Approximate values from a learned model (not first-principles results):

compound	space group	system	functional	result
CNOF5	P1	-	ML-HSE06	estimated least direct gap 6.1 eV
CrGeNiO6	P4_2nm	temp. 300 K	ML-r2SCAN+U	lattice thermal conductivity (c) 14 W/(m K)